Estimated by a model fitted to DFT

Compound; Theory; Remark; Result
HfGe2(010) [Cmcm] grown on ErSb(100) [Fm-3m]; ML-r²SCAN+rVV10; -; work per unit area to separate the interface into two free surfaces 1.6 J/m²
ZrO2(100) [P42/nmc] grown on NaO(10-10) [P-62m]; ML-r²SCAN+rVV10; -; work per unit area to separate the interface into two free surfaces 1.7 J/m²
I-42d AgGaSe2(110) on P-3m1 SrMg2Sb2(0001); ML-r²SCAN+rVV10; -; work per unit area to separate the interface into two free surfaces 0.7 J/m²
Ir(110) [Fm-3m] grown on GeO2(10-10) [P3121]; ML-r²SCAN+rVV10; this method failed a lab check: work of separation; work per unit area to separate the interface into two free surfaces 3.1 J/m²
HoS(100) [Fm-3m] grown on FeRh(110) [Pm-3m]; ML-r²SCAN+rVV10; -; work per unit area to separate the interface into two free surfaces 2.1 J/m²
LaGaO3(110) [Pnma] grown on TiO2(101) [P42/mnm]; ML-r²SCAN+rVV10; -; work per unit area to separate the interface into two free surfaces 1.5 J/m²
ZrB2(0001) [P6/mmm] grown on Zr(10-10) [P63/mmc]; ML-r²SCAN+rVV10; -; work per unit area to separate the interface into two free surfaces 7.8 J/m²
Co2FeSi(110) [Fm-3m] grown on SrHfO3(001) [Pnma]; ML-r²SCAN+rVV10; this method failed a lab check: work of separation; work per unit area to separate the interface into two free surfaces 1.9 J/m²
Pb(111) in contact with molybdenum disilicide-type MoSi2(110); ML-r²SCAN+rVV10; this method has passed no lab check, and failed one on pairs that react; reversible work per unit area to separate the interface into two free surfaces 1.4 J/m²
PdSi(101) [Pnma] grown on LaRh(001) [Cmcm]; ML-r²SCAN+rVV10; -; work per unit area to separate the interface into two free surfaces 2.6 J/m²
Al(001) on N-ended Ti3AlN(111) (antiperovskite structure); ML-r²SCAN+rVV10; this method has passed no lab check, and failed one on pairs that react; reversible work per unit area to separate the interface into two free surfaces 2.4 J/m²
CrB(111) [Cmcm] grown on GaGeTe(0001) [R-3m]; ML-r²SCAN+rVV10; this method failed a lab check: work of separation; work per unit area to separate the interface into two free surfaces 0.6 J/m²
Sn(100) in contact with fluorite-type PbF2(111); ML-r²SCAN+rVV10; this method failed a lab check: a work of adhesion's change between two substrates; reversible work per unit area to separate the interface into two free surfaces 0.4 J/m²
R-3c LaCuO3(01-12) on P6322 Ni3N(0001); ML-r²SCAN+rVV10; -; work per unit area to separate the interface into two free surfaces 3.8 J/m²
HfIr3(111) [Pm-3m] grown on HoTl(110) [Pm-3m]; ML-r²SCAN+rVV10; -; work per unit area to separate the interface into two free surfaces 3.5 J/m²
AuZn(100) [Pm-3m] grown on RuAs2(101) [Pnnm]; ML-r²SCAN+rVV10; this method failed a lab check: work of separation; work per unit area to separate the interface into two free surfaces 2.3 J/m²
LaMg3(111) [Fm-3m] grown on Pd(111) [Fm-3m]; ML-r²SCAN+rVV10; -; work per unit area to separate the interface into two free surfaces 3.9 J/m²
RhSi(100) [P213] grown on Nb3S4(10-10) [P63/m]; ML-r²SCAN+rVV10; -; work per unit area to separate the interface into two free surfaces 1.8 J/m²
PrCd(111) [Pm-3m] grown on PbSb2O6(11-20) [P-31m]; ML-r²SCAN+rVV10; this method failed a lab check: work of separation; work per unit area to separate the interface into two free surfaces 3.7 J/m²
Cmce Ga(111) on I41/amd ZrSiO4(100); ML-r²SCAN+rVV10; this method failed a lab check: work of separation; work per unit area to separate the interface into two free surfaces 0.8 J/m²
PtSn2(111) [Fm-3m] grown on AlGaAs2(001) [P-4m2] [zincblende (100)]; ML-r²SCAN+rVV10; this method failed a lab check: work of separation; work per unit area to separate the interface into two free surfaces 1 J/m²
Fm-3m K2O(111) on P42/mnm TiO2(100); ML-r²SCAN+rVV10; -; work per unit area to separate the interface into two free surfaces 0.5 J/m²
P63/mmc Os(0001) on Im-3m Na(100); ML-r²SCAN+rVV10; -; work per unit area to separate the interface into two free surfaces 1.7 J/m²
In(101) [I4/mmm] grown on RbPrSe2(0001) [R-3m]; ML-r²SCAN+rVV10; this method failed a lab check: work of separation; work per unit area to separate the interface into two free surfaces 0.3 J/m²